A fitted model's guesses for possibly hypothetical materials:

formula; space group; case; theory; remark; result
CuO; Imm2; Cu on O's site; an ML model of the study of a defect (r2SCAN, against HSE06's band edges); further charges may be stable; defect formation energy E_f (EF at midgap, most favorable chemical potentials) 2.37 eV
BiTaO4; P-1; interstitial H; an ML model of the study of a defect (r2SCAN, against HSE06's band edges); further charges may be stable; defect formation energy E_f (EF at midgap, most favorable chemical potentials) 0.36 eV
Ca2O3Zn; C2/c; oxygen interstitial, under the most favorable growth conditions for the defect; ML-r2SCAN with HSE06 band edges; further charges may be stable; defect formation enthalpy with the Fermi energy at midgap 1.64 eV
MoSSe; P-3m1; substitutional antimony on the molybdenum site; an ML model of the study of a defect (r2SCAN+rVV10, against HSE06's band edges); further charges may be stable; defect formation energy E_f (EF at midgap, most favorable chemical potentials) 2.93 eV
O4SeTe; Cc; substitutional antimony on the tellurium site, under the most favorable growth conditions for the defect; ML-r2SCAN with HSE06 band edges; further charges may be stable; defect formation enthalpy with the Fermi energy at midgap 0.31 eV
Li3Rh2PuS6; C2/m; Rh vacancy, in the growth that favours it most; ML-r2SCAN+rVV10 with HSE06 band edges; further charges may be stable; defect formation enthalpy with the Fermi energy at midgap 1.73 eV
As4BeSi2Zn; I-4; substitutional lithium on the zinc site; an ML model of the study of a defect (r2SCAN, against HSE06's band edges); further charges may be stable; defect formation energy E_f (EF at midgap, most favorable chemical potentials) 0.23 eV
SrZr4(PO4)6; R-3; O vacancy, in the growth that favours it most; ML-r2SCAN with HSE06 band edges; further charges may be stable; defect formation enthalpy with the Fermi energy at midgap 1.44 eV
As5S; C2; substitutional bismuth on the arsenic site, under the most favorable growth conditions for the defect; ML-r2SCAN+rVV10 with HSE06 band edges; further charges may be stable; defect formation enthalpy with the Fermi energy at midgap 0.29 eV
Ba2O12PbSi2Ti2; C2/c; silicon vacancy defect, under the most favorable growth conditions for the defect; ML-r2SCAN with HSE06 band edges; further charges may be stable; defect formation enthalpy with the Fermi energy at midgap 4.92 eV
Nb2Se9; P-1; substitutional fluorine on the selenium site, under the most favorable growth conditions for the defect; ML-r2SCAN+rVV10 with HSE06 band edges; further charges may be stable; defect formation enthalpy with the Fermi energy at midgap 0.70 eV
ordered Hf0.25Ti0.75O2; P1; titanium interstitial, under the most favorable growth conditions for the defect; ML-r2SCAN with HSE06 band edges; further charges may be stable; defect formation enthalpy with the Fermi energy at midgap -2.14 eV
O6PbTa2; Pm; interstitial fluorine atom; an ML model of the study of a defect (r2SCAN, against HSE06's band edges, with one trapped carrier's self-interaction removed); further charges may be stable; defect formation energy E_f (EF at midgap, most favorable chemical potentials) 0.94 eV
Cs3Bi2Br9; P-3m1; interstitial Pd, in the growth that favours it most; ML-r2SCAN+rVV10 with HSE06 band edges; further charges may be stable; defect formation enthalpy with the Fermi energy at midgap 1.31 eV
Be2CaSb2; P-3m1; beryllium vacancy defect, under the most favorable growth conditions for the defect; ML-r2SCAN+rVV10 with HSE06 band edges; further charges may be stable; defect formation enthalpy with the Fermi energy at midgap 0.16 eV
AgCd2GaS4; I-42m; silver-on-cadmium antisite, under the most favorable growth conditions for the defect; ML-r2SCAN+rVV10 with HSE06 band edges; further charges may be stable; defect formation enthalpy with the Fermi energy at midgap 0.33 eV